Estimates, from a fitted model

ML-estimated thermal conductivity κ [W/(cm K)]
Gd2.95Pb0.05Fe5O12: 0.043
Yb0.99Nd0.01PO4 [I41/amd]: 0.054
V2Pd4S9: 0.045
Ho0.1Sm2.9Ga5O12 [Ia-3d]: 0.061
BeAl1.96Cr0.04O4: 0.25
K6Rb3TlI10: 0.0062
MgGa2GeTe6: 0.010
Bi2Te1.857Se0.2284S0.9136: 0.0070
CuBSeO: 0.031
NaTeAg: 0.0061
Gd2.9Pb0.1Fe5O12: 0.041
YbAuPb: 0.040
GeCdS2: 0.016
Cu3NbS3.07Se0.93: 0.030
HoAs5 [P2_1/m]: 0.022
AuLiS2: 0.024